Approximate values from a learned model for known or invented materials (not calculations).

crystal & space group & case & method & formation energy [eV] \\
\hline
V$_4$Ag$_8$AsP$_3$O$_{24}$ & P6$_3$ & $\mathrm{Va_{Ag}}^{0}$ center, Ag-rich & ML-r²SCAN & 0.4 \\
CdSb$_2$O$_4$ & P4$_2$/mbc & $\mathrm{V_{O}}^{0}$ center, O-rich & ML-r²SCAN & 3.7 \\
Ac$_4$PdTe$_3$ & Cmmm & $\mathrm{V_{Te}}^{0}$ center, Te-rich & ML-r2SCAN+rVV10 & 4.5 \\
Ni$_3$Bi$_5$P$_2$N$_3$ & P2 & $\mathrm{V_{Bi}}^{0}$ center, Bi-rich & ML-r²SCAN & 0.8 \\
BaSc$_2$Te$_4$ & Pnma & $\mathrm{V_{Te}}^{0}$ center, Te-rich & ML-r2SCAN+rVV10 & 3.4 \\
Ag$_2$CdIn$_2$S$_5$ & Cm & $\mathrm{V_{S}}^{0}$ center, S-rich & ML-r2SCAN+rVV10 & 1.6 \\
BaOs$_2$Sn$_2$ & I4/mmm & $\mathrm{V_{Os}}^{0}$ center, Os-rich & ML-r2SCAN+rVV10 & 0.1 \\
Y2Ho2Hf4CdC6 & Pmm2 & neutral Y vacancy, Y-rich & ML-r²SCAN & 4.3 \\
LiAl$_4$Cu$_4$Ni$_3$ & P4/mmm & $\mathrm{V_{Cu}}^{0}$ center, Cu-rich & ML-r²SCAN & 0.6 \\
Ta$_7$NbFe$_4$Co$_4$ & R3m & $\mathrm{V_{Co}}^{0}$ center, Co-rich & ML-r²SCAN & 2.0 \\
CuFe$_{2}$S$_{2}$Se$_{2}$Tl & #12 & neutral S vacancy defect, S-rich regime & ML-HSE06 & 2.5 \\
Ti$_2$TaN$_3$ & Immm & $\mathrm{V_{N}}^{0}$ center, N-rich & ML-r²SCAN & 2.4 \\
BaIr$_2$SnP & P2$_1$/m & $\mathrm{V_{Sn}}^{0}$ center, Sn-rich & ML-r2SCAN+rVV10 & 2.2 \\
MgCu$_2$Sb$_2$ & P4/nmm & $\mathrm{V_{Sb}}^{0}$ center, Sb-rich & ML-r²SCAN & 0.5 \\
YCuHfS$_4$ & Imma & $\mathrm{V_{S}}^{0}$ center, S-rich & ML-r2SCAN+rVV10 & 3.5 \\
Zr$_4$Mn$_7$Ge$_6$ & Im$\bar{3}$m & $\mathrm{V_{Ge}}^{0}$ center, Ge-rich & ML-r²SCAN & 2.5 \\